Machine-learning estimates, not calculations

{"formula": "monoclinic Pt6Si5(001)/rhombohedral Mo3Te4(10-11) stack", "xc": "ML-predicted r2SCAN+rVV10", "ideal work of separation (W_sep) [J m-2]": 1.27}
{"formula": "cubic Ag(100)/tetragonal TaO2(110) stack", "xc": "ML-predicted r2SCAN+rVV10", "ideal work of separation (W_sep) [J m-2]": 1.15}
{"formula": "cubic LaRu2(100)/tetragonal ZrO2(100) stack", "xc": "ML-predicted r2SCAN+rVV10", "remark": "this method failed a lab check: work of separation", "ideal work of separation (W_sep) [J m-2]": 2.08}
{"formula": "orthorhombic ZrSi(010)/cubic Ba2MgWO6(100) stack", "xc": "ML-predicted r2SCAN+rVV10", "remark": "this method failed a lab check: work of separation", "ideal work of separation (W_sep) [J m-2]": 1.2}
{"formula": "Pca21 PtGeSe(010) on F-43m TiPtGe(100)", "xc": "ML-predicted r2SCAN+rVV10", "ideal work of separation (W_sep) [J m-2]": 2.09}
{"formula": "P4/mbm YB4(001) on Pm-3m YZn(100)", "xc": "ML-predicted r2SCAN+rVV10", "ideal work of separation (W_sep) [J m-2]": 5.69}
{"formula": "W(111) [Pm-3n]/hexagonal Zn(0001) stack", "xc": "ML-predicted r2SCAN+rVV10", "ideal work of separation (W_sep) [J m-2]": 3.85}
{"formula": "tetragonal K2HgO2(001)/tetragonal LaCuOSe(102) stack", "xc": "ML-predicted r2SCAN+rVV10", "ideal work of separation (W_sep) [J m-2]": 0.59}
{"formula": "tetragonal Pb2ZrTiO6(110) [perovskite (100)]/rhombohedral Th3N4(0001) stack", "xc": "ML-predicted r2SCAN+rVV10", "ideal work of separation (W_sep) [J m-2]": 1.69}
{"formula": "monoclinic ScTaO4(110)/rhombohedral NaInS2(10-14) stack", "xc": "ML-predicted r2SCAN+rVV10", "ideal work of separation (W_sep) [J m-2]": 0.82}
{"formula": "cubic LuS(100)/orthorhombic Cu3Sn(001) stack", "xc": "ML-predicted r2SCAN+rVV10", "ideal work of separation (W_sep) [J m-2]": 1.51}
{"formula": "Pm-3m NbIr3(111) on Fm-3m Co2FeSi(110)", "xc": "ML-predicted r2SCAN+rVV10", "ideal work of separation (W_sep) [J m-2]": 4.8}